Surrogate-model predictions

## AlInP₂ (100) (P4̄m2) [zincblende (110)] covered by AuZn (110) (Pm3̄m)
estimated r²SCAN+rVV10 results
remark: this method failed a lab check: work of separation
interfacial work of separation: 1.59 J m⁻²

## NbN (101̄1) (P6̄m2) covered by Ni₃Sn₄ (100) (C2/m)
estimated r²SCAN+rVV10 results
interfacial work of separation: 3.55 J m⁻²

## AlAs (110) (F4̄3m) covered by WC (101̄1) (P6̄m2)
estimated r²SCAN+rVV10 results
remark: this method failed a lab check: work of separation
interfacial work of separation: 2.33 J m⁻²

## P-3m1 HfTe2(0001) on Cmce Ga(001)
estimated r²SCAN+rVV10 results
interfacial work of separation: 0.48 J m⁻²

## KDyS₂ (101̄4) (R3̄m) covered by Mg₂NF (001) (I4₁/amd)
estimated r²SCAN+rVV10 results
interfacial work of separation: 1.05 J m⁻²

## GaSe (0001) (P6̄m2) covered by AlPO₄ (0001) (P3₁21)
estimated r²SCAN+rVV10 results
interfacial work of separation: 0.29 J m⁻²

## Fm-3m Cu(110) on Pnma SrCaSi(100)
estimated r²SCAN+rVV10 results
remark: this method failed a lab check: work of separation
interfacial work of separation: 1.97 J m⁻²

## P63/mmc VP(10-10) on Pm-3m PaIr3(110)
estimated r²SCAN+rVV10 results
interfacial work of separation: 3.9 J m⁻²

## BN (110) (F4̄3m) covered by Ni₂In₃ (011̄1) (P3̄m1)
estimated r²SCAN+rVV10 results
remark: this method failed a lab check: work of separation
interfacial work of separation: 0.72 J m⁻²

## Hf₃Te₂ (001) (I4/mmm) covered by Nb (110) (Im3̄m)
estimated r²SCAN+rVV10 results
interfacial work of separation: 1.76 J m⁻²

## CuGaSe₂ (101) (I4̄2d) covered by Cu (111) (Fm3̄m)
estimated r²SCAN+rVV10 results
remark: this method failed a lab check: work of separation
interfacial work of separation: 1.41 J m⁻²

## Na₂PtO₂ (010) (Immm) covered by SnO₂ (110) (P4₂/mnm)
estimated r²SCAN+rVV10 results
interfacial work of separation: 1.07 J m⁻²

## RbF (100) (Fm3̄m) covered by AuZn (111) (Pm3̄m)
estimated r²SCAN+rVV10 results
remark: this method failed a lab check: work of separation
interfacial work of separation: 0.44 J m⁻²

## CoPt (001) (P4/mmm) covered by In (101) (I4/mmm)
estimated r²SCAN+rVV10 results
interfacial work of separation: 3.05 J m⁻²

## Pb (001) in contact with NaTaO₃ (120) (orthorhombic perovskite structure)
estimated r²SCAN+rVV10 results
remark: this method failed a lab check: a work of adhesion's change between two substrates
interfacial work of separation: 0.36 J m⁻²

## LaAlO₃ (100) (Pm3̄m) covered by ZrGe₂ (010) (Cmcm)
estimated r²SCAN+rVV10 results
remark: this method failed a lab check: work of separation
interfacial work of separation: 2.18 J m⁻²